Rough figures, taken from calculations and perturbed at random.

For In-site Be in bixbyite indium oxide (Ia-3) (remark: the host may rearrange around Be_In(+1)), we find the approximate PBE0 transition level above valence band (+1/0) to be about 1.51 eV.
Evaluating the transition level above valence band (+2/+1) for a C–C defect pair (C_B–C_B) in h-boron nitride with approximate HSE06 hybrid DFT gives 2.2 eV.
With exchange and correlation described by approximate r2SCAN meta-GGA, the transition level above valence band (+1/0) for Ge on Si's site next to interstitial O in 4H-SiC (P63mc) is 0.26 eV.
The value we adopt for the approximate r2SCAN meta-GGA transition level above valence band (+5/+3) of a N–Ti defect pair (N_O–Ti_Hf) in HZO (Pc, alloy in an ordered configuration) (remark: the host may rearrange around N_O–Ti_Hf(+5)) is 0.1 eV.
The predicted transition level above valence band (+5/+3) for a S–H defect pair (S_O–H_i) in beta-gallium oxide (C2/m) (remark: S_O–H_i(+5) may not be converged; the host may rearrange around S_O–H_i(+5)), using approximate HSE06 hybrid DFT, is 0.7 eV.
This section concerns a N–P defect pair (N_O–P_Si) in zircon-type ZrSiO4, whose transition level above valence band (+2/+1) in approximate HSE06 hybrid DFT is about 1.11 eV.
Based on approximate HSE06 hybrid DFT, the transition level above valence band (+1/0) for a Ti–Zr defect pair (Ti_Hf–Zr_Hf) in monoclinic hafnium oxide (P21/c) is estimated at about -0.11 eV.
System: a S–Cu defect pair (S_O–Cu_i) in alpha-quartz silica (P3221) (remark: S_O–Cu_i(+2) is lower with its parts further apart); functional: approximate HSE06 hybrid DFT; transition level above valence band (+2/+1): 1.50 eV.
Method: approximate r2SCAN meta-GGA; property: transition level above valence band (+4/+3); structure: a Mg–Si defect pair (Mg_Si–Si_C) in 4H-silicon carbide (P63mc) (remark: Mg_Si–Si_C(+4) may not be converged); value: -0.20 eV.
Checked the approximate HSE06 hybrid DFT transition level above valence band (-2/-4) for a Ge–Hf defect pair (Ge_Al–Hf_Al) in alpha-alumina (remark: some electrons of Ge_Al–Hf_Al(-4) may be the host's own; Ge_Al–Hf_Al(-4) may not be converged; the host may rearrange around Ge_Al–Hf_Al(-4)) and got about 8.54 eV.
